Machine-learning estimates.

ML-DFT (r2SCAN) gives C$_5$H$_9$FOSe (P2$_1$/c) a r2SCAN gap without the coupling of 4.35 eV. ML-DFT (r2SCAN) predicts that CeK$_2$I$_2$Br$_4$ (C2/m) has a r2SCAN gap without the coupling of 1.18 eV. ML-DFT (r2SCAN) predicts that KPtBrO6 (P312) has a r2SCAN gap without the coupling of 2.03 eV. ML-DFT (r2SCAN) predicts that KLi$_2$O$_3$H$_3$ (P2$_1$/m) has a r2SCAN gap without the coupling of 5.46 eV. ML-DFT (r2SCAN) gives LiScO$_2$ (lithium scandium oxide) (R-3m) a r2SCAN gap without the coupling of 4.55 eV. ML-DFT (r2SCAN) predicts that KCs$_2$PH$_6$N$_2$ (P-1) has a r2SCAN gap without the coupling of 2.38 eV. ML-DFT (r2SCAN) predicts that K$_2$SrPbBr$_6$ (potassium strontium lead bromide) (R3) has a r2SCAN gap without the coupling of 4.36 eV. ML-DFT (r2SCAN) predicts that Ba$_2$CdSe$_3$ (barium cadmium selenide) (Pnma) has a r2SCAN gap without the coupling of 2.17 eV. ML-DFT (r2SCAN) predicts that N$_8$H$_{10}$S$_8$ (P2$_1$/c) has a r2SCAN gap without the coupling of 2.56 eV. ML-DFT (r2SCAN) predicts that Ca$_3$In$_2$Cl$_8$ (calcium indium chloride) (C2/m) has a r2SCAN gap without the coupling of 4.14 eV. ML-DFT (r2SCAN) gives Si$_{28}$H$_{28}$N$_2$O$_4$ (P-1) a r2SCAN gap without the coupling of 1.63 eV. ML-DFT (r2SCAN) gives Bi$_3$AcBa$_8$K$_4$Te$_{16}$ (P3) a r2SCAN gap without the coupling of 1.78 eV. ML-DFT (r2SCAN) gives Zn$_3$Se$_4$S$_2$ (Pm) a r2SCAN gap without the coupling of 0.95 eV. ML-DFT (r2SCAN) predicts that C$_{22}$H$_{20}$CaV$_6$O$_{10}$ (P-1) has a r2SCAN gap without the coupling of 1.29 eV. ML-DFT (r2SCAN) predicts that C$_{12}$H$_{11}$SrNO$_5$Se (P-1) has a r2SCAN gap without the coupling of 2.94 eV. ML-DFT (r2SCAN) gives AuTlSiS$_3$ (I4/mcm) a r2SCAN gap without the coupling of 1.43 eV. ML-DFT (r2SCAN) predicts that Na$_2$Tl$_4$S$_3$ (sodium thallium sulfide) (C2/m) has a r2SCAN gap without the coupling of 1.08 eV. ML-DFT (r2SCAN) gives TeO (Pbca) a r2SCAN gap without the coupling of 1.29 eV. ML-DFT (r2SCAN) gives Cs$_2$CaCd$_2$As$_5$ (cesium calcium cadmium arsenide) (P3) a r2SCAN gap without the coupling of 0.40 eV. ML-DFT (r2SCAN) predicts that Na$_2$SnCl$_4$ (sodium tin chloride) (Fmm2) has a r2SCAN gap without the coupling of 2.93 eV. ML-DFT (r2SCAN) gives NaMgAl2BiS6 (P21/m) a r2SCAN gap without the coupling of 2.56 eV. ML-DFT (r2SCAN) gives Bi2SnSe4 (Pnma) a r2SCAN gap without the coupling of 0.83 eV. ML-DFT (r2SCAN) gives Sr$_3$Ga$_3$SbZr$_2$O$_{14}$ (P321) a r2SCAN gap without the coupling of 4.39 eV. ML-DFT (r2SCAN) gives Li$_2$AcScTe$_4$ (lithium actinium scandium telluride) (P1) a r2SCAN gap without the coupling of 1.24 eV. ML-DFT (r2SCAN) predicts that C$_{14}$H$_{15}$BrMnN$_3$O$_3$ (P-1) has a r2SCAN gap without the coupling of 2.67 eV. ML-DFT (r2SCAN) gives Ba$_6$N$_2$AsI$_3$ (C2/m) a r2SCAN gap without the coupling of 1.37 eV. ML-DFT (r2SCAN) gives NiZrO3 (Imma) a r2SCAN gap without the coupling of 2.10 eV. ML-DFT (r2SCAN) gives Ba$_2$SrSc$_6$O$_{12}$ (barium strontium scandium oxide) (P2/m) a r2SCAN gap without the coupling of 3.47 eV. ML-DFT (r2SCAN) predicts that AlScO$_2$S (P4mm) has a r2SCAN gap without the coupling of 3.16 eV. ML-DFT (r2SCAN) predicts that La2N3H3 (P-1) has a r2SCAN gap without the coupling of 1.92 eV. ML-DFT (r2SCAN) predicts that La$_2$Ag$_2$O$_2$SeS (P4mm) has a r2SCAN gap without the coupling of 1.76 eV. ML-DFT (r2SCAN) gives Tl3Sc3HfS8 (R-3m) a r2SCAN gap without the coupling of 1.03 eV.